Approximate values: calculated results with some random noise added.

The approximate HSE06 hybrid DFT dopant energy at the interface relative to that in bulk Si0.5Ge0.5 for Tl in place of Ge or Si at the interface of Si0.5Ge0.5 on Si(111) (1.95×10¹⁴ per cm²) (remark: the alloy is an ordered stand-in) is 0.0 eV.
Approximate r2SCAN meta-GGA puts the dopant energy at the interface relative to that in bulk Al0.5Ga0.5As for Ge in place of Al or Ga at the interface of Al0.5Ga0.5As on GaAs(001) (1.56×10¹⁴ per cm²) at about 0.08 eV.
The entry for P in place of Ge or Si at the interface of Ge on Si(001) (1.69×10¹⁴ per cm²) records the approximate r2SCAN meta-GGA segregation energy relative to bulk germanium as -0.3 eV.
Question: For Br as an interstitial at the interface of Si on Si0.75Ge0.25(001) (0.83×10¹⁴ per cm²) (remark: the alloy is an ordered stand-in), what is the dopant energy at the interface relative to that in bulk Si0.75Ge0.25 in approximate r2SCAN meta-GGA? Answer: 0.0 eV.
The approximate HSE06 hybrid DFT data give the dopant energy at the interface relative to that in bulk Si0.75Ge0.25 for Se_Ge or Se_Si at the interface between Si and the Si0.75Ge0.25(001) substrate (1.66·10¹⁴ at./cm²) (remark: the alloy is an ordered stand-in) as about -0.04 eV.
For the In0.5Al0.5As/In0.5Ga0.5As(001) heterojunction with an interfacial O_As defect (1.44·10¹⁴ at./cm²), the dopant energy at the interface relative to that in bulk In0.5Ga0.5As at the approximate r2SCAN meta-GGA level of theory is about -0.98 eV.
Here the dopant energy at the interface relative to that in bulk In0.5Ga0.5As for the Se-for-As or Se-for-P substitution at the heterointerface of In0.5Ga0.5As on (001)-oriented InP (0.72·10¹⁴ at./cm²) is given by approximate r2SCAN meta-GGA as about 0.01 eV.
